lithium silver gallium oxide LiAg7Ga8O16 (P1, #1) / ML-GW (G0W0 from r2SCAN) / estimated band gap Eg 2.0 eV
ordered Ba4Ta4.5Nb1.5O19 (I4/mcm, #140) / ML-evGW0 / estimated band gap Eg 4.1 eV
magnesium tin sulfide Mg2Sn3S8 (C2/m, #12) / ML-HSE06 hybrid DFT / estimated band gap Eg 2.1 eV
copper sesquioxide (R-3c, #167) / ML-HSE06 hybrid DFT / estimated band gap Eg 1.7 eV
Hf2Ta5Rh3Au2 (Pmmm) / ML-HSE06 hybrid DFT / estimated band gap Eg 0.0 eV
Ba3ScAs3 (P21/c) / ML-HSE06 hybrid DFT / estimated band gap Eg 1.9 eV
V9H10MnO9 (P-1) / ML-HSE06 hybrid DFT / estimated band gap Eg 1.6 eV
cesium zinc gallium oxide CsZn2GaO4 (I-4, #82) / ML-HSE06 hybrid DFT / estimated band gap Eg 3.5 eV
manganese plutonium fluoride MnPuF6 (Fm-3m, #225) / ML-HSE06 hybrid DFT / estimated band gap Eg 2.4 eV
Th7ZrO16 (Cc) / ML-HSE06 hybrid DFT / estimated band gap Eg 5.9 eV
strontium calcium chromium oxide Sr2CaCrO6 (Fm-3m, #225) / ML-HSE06 hybrid DFT / estimated band gap Eg 1.6 eV
strontium lutetium oxide Sr3Lu2O7 (I4/mmm, #139) / ML-HSE06 hybrid DFT / estimated band gap Eg 0.0 eV
CaSbRh3O8 (Cmcm, #63) / ML-HSE06 hybrid DFT / estimated band gap Eg 2.7 eV
cesium zinc gallium fluoride CsZnGaF6 (Imma, #74) / ML-HSE06 hybrid DFT / estimated band gap Eg 6.4 eV
ordered Ga0.6In0.4As (C2, #5) / ML-HSEsol / estimated band gap Eg 0.9 eV
In2MgO4 (C2/m) / ML-HSE06 hybrid DFT / estimated band gap Eg 3.2 eV
yttrium holmium silver selenide Y2HoAg3Se6 (I4_1md, #109) / ML-HSE06 hybrid DFT (remark: 4f levels left out) / estimated band gap Eg 1.7 eV
lithium copper oxide Li2Cu5O5 (Amm2, #38) / ML-HSE06 hybrid DFT / estimated band gap Eg 1.6 eV
copper zinc tin sulphide (P-42c, #112) / ML-GW (G0W0 from r2SCAN) / estimated band gap Eg 0.6 eV
strontium mercury oxide SrHgO2 (P3_121, #152) / ML-HSE06 hybrid DFT / estimated band gap Eg 3.5 eV
CrNp2N3 (Immm) / ML-HSE06 hybrid DFT / estimated band gap Eg 0.0 eV
ScGe7O15H (P1, #1) / ML-HSE06 hybrid DFT / estimated band gap Eg 5.1 eV
zirconium zinc ruthenium oxide Zr3ZnRu4O17 (R-3m, #166) / ML-HSE06 hybrid DFT / estimated band gap Eg 1.9 eV
cesium potassium fluoride CsK5F6 (C2/m, #12) / ML-HSE06 hybrid DFT / estimated band gap Eg 8.0 eV